Estimated by a model fitted to DFT

a Fe$_3$Al$_2$Si$_4$ (010)/YScO$_3$ (110) junction was studied in estimated r2SCAN+rVV10 (remark: this method failed a lab check: work of separation), where its work of separation (WoS) equals 1.85 J/m2.